{"formula": "Sm4Zr2TlZn3Ir5", "sg": "R3, no. 146", "xc": "ML-DFT (r2SCAN)", "R_min at the reflectivity dip [%]": 47}
{"formula": "Ba8Gd4Zn2Cu3Rh", "sg": "P-3m1, no. 164", "xc": "ML-DFT (r2SCAN)", "R_min at the reflectivity dip [%]": 41}
{"formula": "barium copper silicide (Ba3Cu2Si4)", "sg": "C2/m, no. 12", "xc": "ML-DFT (r2SCAN)", "R_min at the reflectivity dip [%]": 33}
{"formula": "Zr2ZnNiAg3Ru2", "sg": "P-3, no. 147", "xc": "ML-DFT (r2SCAN)", "R_min at the reflectivity dip [%]": 52}
{"formula": "Hf-Th-Al-Bi compound Hf3Th3AlBi2", "sg": "P-62m, no. 189", "xc": "ML-DFT (r2SCAN)", "R_min at the reflectivity dip [%]": 47}
{"formula": "scandium zinc phosphide (Sc3Zn3P)", "sg": "Fd-3m, no. 227", "xc": "ML-DFT (r2SCAN)", "R_min at the reflectivity dip [%]": 39}
{"formula": "strontium gold nitride (SrAuN2)", "sg": "Cmcm, no. 63", "xc": "ML-DFT (r2SCAN)", "R_min at the reflectivity dip [%]": 21}
{"formula": "scandium magnesium manganese nitride (Sc6Mg2MnN)", "sg": "Fm-3m, no. 225", "xc": "ML-DFT (r2SCAN)", "R_min at the reflectivity dip [%]": 42}